# ML estimates for materials that may not exist

Within ML-DFT-r2SCAN, Rh$_3$Pt$_4$Sn$_3$Ag$_4$Mg$_3$Sr$_2$ (No. 2) is found to have a density of states at the Fermi level with spin-orbit coupling of 0.386 per eV per atom.
Within ML-DFT-r2SCAN, Ru$_2$TiMg (No. 123) is found to have a density of states at the Fermi level with spin-orbit coupling of 0.82 per eV per atom.
Sn$_2$La$_3$Mg (No. 72) was studied in ML-DFT-r2SCAN, where its density of states at the Fermi level with spin-orbit coupling equals 0.453 per eV per atom.
Within ML-DFT-r2SCAN, Sn4IrC2 (Cmcm) is found to have a density of states at the Fermi level with spin-orbit coupling of 0.272 per eV per atom.